Machine-learning estimates, not calculations

Compound, Theory, Remark, Ideal work of separation [J/m^2]
trigonal SiO2 (10-10) with a tetragonal PdHg (101) overlayer, surrogate r²SCAN+rVV10, this method failed a lab check: work of separation, 1.3
I4/mmm Na2HgO2(001) on Pnma PbBr2(001), surrogate r²SCAN+rVV10, -, 0.3
W2C (101)/TiAl (101) interface, surrogate r²SCAN+rVV10, "this method has passed no lab check, and failed one on pairs that react", 4.4
InSe (0001) (P-6m2) with a hexagonal Nb3S4 (11-20) overlayer, surrogate r²SCAN+rVV10, this method failed a lab check: work of separation, 0.2
Si2N2O (010)/Cd (0001) interface, surrogate r²SCAN+rVV10, this method failed its lab check, 0.9
hexagonal SrPd5 (10-10) with a rhombohedral Sb (0001) overlayer, surrogate r²SCAN+rVV10, -, 2.3
orthorhombic OsP2 (010) with a hexagonal TaS2 (0001) overlayer, surrogate r²SCAN+rVV10, this method failed a lab check: work of separation, 0.9
Pnma CaTiO3(010) on Fdd2 Ag2O3(010), surrogate r²SCAN+rVV10, -, 1.9
rhombohedral Ga3PO7 (11-20) with a cubic RhSi (100) overlayer, surrogate r²SCAN+rVV10, this method failed a lab check: work of separation, 2.2
cubic Na2O (110) with a tetragonal MnIr (110) overlayer, surrogate r²SCAN+rVV10, this method failed a lab check: work of separation, 2
cubic ErSb (100) with a cubic LaSb (100) overlayer, surrogate r²SCAN+rVV10, -, 0.9
trigonal TiTe2 (0001) with a hexagonal Zr (10-11) overlayer, surrogate r²SCAN+rVV10, -, 2